| Crystal | Method | Remark | Work of separation per unit area [J m-2] |
|---|---|---|---|
| Hg2GeSe4(001) covered by Ta4N5(001) | ML-r²SCAN+rVV10 | this method failed a lab check | 1.22 |